{"compound": "amorphous boron yttrium oxide (Y/(B+Y) = 0.28)", "method": "ML-DFT-r2SCAN", "remark": "a learned potential made the glass", "static dielectric constant ε_0": 8}
{"compound": "a-Hf-Lu-O-N (cation ratio Hf:Lu = 52:48, N/(N+O) = 0.29)", "method": "ML-DFT-r2SCAN", "remark": "a learned potential made the glass", "static dielectric constant ε_0": 20}